Surrogate-model predictions

3C-SiC (F-43m), Sn_Si substitutional defect and In occupying one C site on neighbouring sites
functional: ML-estimated HSE06
binding energy evaluated at the conduction band's bottom: -0.28 eV

rutile SnO2, Be on Sn's site next to Zr on Sn's site
functional: ML-HSE06
remark: shallow levels aren't counted
0/-1 ionization level above the VBM: 1.14 eV

2H-WSe2, C on W's site next to Sn on W's site
functional: surrogate HSE06
remark: shallow levels aren't counted
thermodynamic charge transition level (0/-1) from the valence band: 0.23 eV

wurtzite AlN, nearest-neighbor pair of substitutional Mn on the Al sublattice and Li substituting for Al
functional: ML-estimated HSE06
remark: shallow levels aren't counted
+2/+1 level, VBM-referenced: 0.15 eV

hafnon (HfSiO4), complex of a vacancy on the Si site and a Cl_i interstitial
functional: estimated HSE06
remark: shallow levels aren't counted
ε(-2/-3) above the valence band maximum: 3.07 eV

bixbyite In2O3 (Ia-3), C_O substitution paired with a vacant In site
functional: ML-HSE06
binding energy (positive if they attract) (Fermi level at the host's own trapped hole's level): 3.1 eV

monoclinic HfO2 (P21/c), P on O's site next to Ta on Hf's site
functional: estimated HSE06
remark: shallow levels aren't counted
energy of the -1/-2 transition above the valence band top: 5.29 eV

monoclinic ZrO2, single Cr interstitial as a nearest neighbour of substitutional N on the O site
functional: ML-estimated HSE06
pair binding energy at total charge +8: -1.91 eV

β-Ga2O3 (C2/m), I on O's site next to a vacancy of O
functional: estimated HSE06
binding energy for I_O(+3) + v_O(+2) → I_O–v_O(+5): -0.74 eV

fluorite CaF2, 1NN complex of Al at a site normally held by Ca with Cu at a site normally held by Ca
functional: surrogate HSE06
binding energy, neutral complex from neutral partners: 5.67 eV

Ge (Fd-3m), Sb migration by the interstitial mechanism, diamond-cubic, charge -1
functional: ML-r2SCAN
long-range migration barrier: 0.94 eV

litharge-type SnO, Mo in interstitial configuration in charge state +1
functional: estimated HSE06
activation energy for migration: 1.05 eV

rock-salt MgO, +2 state of Ag interstitial
functional: ML-predicted HSE06
long-range migration barrier: 0.88 eV

silicon, iron at a silicon site beside copper at a silicon site
functional: ML-predicted HSE06
binding energy, neutral complex from neutral partners: 1.23 eV

zinc-blende GaAs, phosphorus at an arsenic site beside substitutional copper on the gallium sublattice
functional: ML-predicted HSE06
binding energy (attraction positive) for Cu_Ga(0) + P_As(0) → Cu_Ga–P_As(0): 0.19 eV

theta-Al2O3 (C2/m), tin replacing an aluminum atom beside fluorine substituting for oxygen
functional: surrogate HSE06
remark: shallow levels aren't counted
ε(0/-2) − E_V: 6.15 eV

α-quartz SiO2, complex of substitutional silver on the silicon sublattice and carbon at a silicon site
functional: ML-predicted HSE06
remark: shallow levels aren't counted
0/-1 transition level relative to the CBM (downward): 5.83 eV

wurtzite GaN, complex of Cl substituting for N and interstitial N
functional: ML-HSE06
neutral-state association energy: 1.92 eV

zinc-blende GaP, substitutional oxygen on the phosphorus sublattice beside substitutional aluminum on the gallium sublattice
functional: ML-predicted HSE06
binding energy (positive if they attract) (Al_Ga(0) + O_P(-1) → Al_Ga–O_P(-1)): 0.55 eV

β-Si3N4, interstitial C next to interstitial O
functional: ML-predicted HSE06
remark: shallow levels aren't counted
depth of the 0/-1 level below the CBM: 2.67 eV

tetragonal SrTiO3, Li_Ti substitutional defect paired with Ga occupying one Ti site at nearest-neighbour distance
functional: ML-predicted HSE06
remark: shallow levels aren't counted
-1/-2 ionization level above the VBM: 0.65 eV

2H-MoS2 (P63/mmc), substitutional Re on the Mo site in the first coordination shell of a single Mn atom replacing Mo
functional: ML-predicted HSE06
stabilization energy of the pair in Mn_Mo(-1) + Re_Mo(0) → Mn_Mo–Re_Mo(-1): 0.06 eV

rutile TiO2, Na on Ti's site next to interstitial Ti
functional: ML-predicted HSE06
neutral complex dissociation energy: 8.59 eV

HfZrO4 (Pc), substitutional La on the Zr site next to S at a site normally held by O, an ordered alloy
functional: surrogate HSE06
binding energy (attraction positive) for La_Zr(-1) + S_O(+4) → La_Zr–S_O(+3): 1.07 eV

C (Fd-3m), Li at an interstitial site as a nearest neighbour of a single C vacancy
functional: surrogate HSE06
Fermi-level-dependent binding energy at the valence band's top: 2.31 eV

zinc-blende ZnSe, In_Zn-C_i pair
functional: ML-predicted HSE06
remark: shallow levels aren't counted
ε(+2/+1) referenced to the valence band edge: 0.2 eV

bulk hexagonal BN, 1NN complex of substitutional In on the B site with Na at an interstitial site
functional: ML-HSE06
binding energy (positive if they attract) (In_B(0) + Na_i(+1) → In_B–Na_i(+1)): 0.71 eV

hexagonal La2O3, S_O substitution beside a Be_La substitution
functional: surrogate HSE06
remark: shallow levels aren't counted
ε(+3/+1) − E_V: 2.04 eV

In0.5Ga0.5As, with In and Ga in alternate (001) planes (the real alloy is mostly random), +2 state of Nb_int
functional: ML-r2SCAN
long-range migration barrier: 1.28 eV

cuprite Cu2O, Al_Cu-Hf_Cu pair
functional: ML-HSE06
energy gain upon Al_Cu(0) + Hf_Cu(+1) → Al_Cu–Hf_Cu(+1): 0.28 eV